{"formula": "BaZn2(AsO4)2", "sg": "P21/c", "case": "As vacancy", "xc": "ML-HSE06", "remark": "further charges may be stable", "trap level Et − Ev (1+/0) [eV]": 2.41}
{"formula": "Ag2VO2(AsO4)", "sg": "P-1, no. 2", "case": "interstitial Rh atom (Rh_i)", "xc": "ML-HSE06", "remark": "further charges may be stable", "trap level Et − Ev (1+/0) [eV]": 1.73}
{"formula": "CaC2 (calcium acetylide)", "sg": "I4/mmm, no. 139", "case": "substitutional Bi impurity at the C site (BiC)", "xc": "ML-r²SCAN with HSE06 band edges", "remark": "further charges may be stable", "trap level Et − Ev (1+/0) [eV]": 2.24}
{"formula": "Ca3ZrGe2O9", "sg": "P2_1/c, no. 14", "case": "substitutional Ta impurity at the Zr site (TaZr)", "xc": "ML-r²SCAN with HSE06 band edges", "remark": "further charges may be stable", "trap level Et − Ev (1+/0) [eV]": 4.75}
{"formula": "NaMnP", "sg": "P4/nmm, no. 129", "case": "P vacancy (VP)", "xc": "ML-DD-RSH-CAM", "remark": "further charges may be stable", "trap level Et − Ev (1+/0) [eV]": 1.40}
{"formula": "Cd2V2O7 (cadmium pyrovanadate)", "sg": "Fd-3m, no. 227", "case": "O vacancy (Vac_O)", "xc": "ML-r²SCAN with HSE06 band edges", "remark": "further charges may be stable", "trap level Et − Ev (1+/0) [eV]": 2.54}
{"formula": "Sr2WMoO8", "sg": "I-4, no. 82", "case": "interstitial Li atom (Li_i)", "xc": "ML-HSE06", "remark": "further charges may be stable", "trap level Et − Ev (1+/0) [eV]": 4.13}
{"formula": "double perovskite lanthanum magnesium titanate", "case": "substitutional Al impurity at the Mg site (AlMg)", "xc": "ML-HSE06", "remark": "further charges may be stable", "trap level Et − Ev (1+/0) [eV]": 4.33}
{"formula": "LaBiS3", "sg": "P2_1/c, no. 14", "case": "S vacancy (VS)", "xc": "ML-r²SCAN+rVV10 with HSE06 band edges", "remark": "further charges may be stable", "trap level Et − Ev (1+/0) [eV]": 1.34}
{"formula": "ZnCN2", "sg": "I-42d", "case": "Al on Zn's site", "xc": "ML-r²SCAN with HSE06 band edges", "remark": "further charges may be stable", "trap level Et − Ev (1+/0) [eV]": 3.61}
{"formula": "MgHgZn2S4", "sg": "I-42m, no. 121", "case": "substitutional Fe impurity at the Zn site (FeZn)", "xc": "ML-HSE06", "remark": "further charges may be stable", "trap level Et − Ev (1+/0) [eV]": 0.73}
{"formula": "LiAlSi2O6", "sg": "C2/c, no. 15", "case": "substitutional Hf impurity at the Al site (HfAl)", "xc": "ML-r²SCAN with HSE06 band edges", "remark": "further charges may be stable", "trap level Et − Ev (1+/0) [eV]": 6.35}